Within ML-r2SCAN+rVV10, the lithium antimonide Li₃Sb (P6₃/mmc, no. 194) is found to have an estimated least direct gap with spin-orbit coupling of 2.1 eV.

Within ML-r2SCAN meta-GGA, ThSr intermetallic (Cmcm, no. 63) is found to have an elastic constant (C13) of 16 GPa.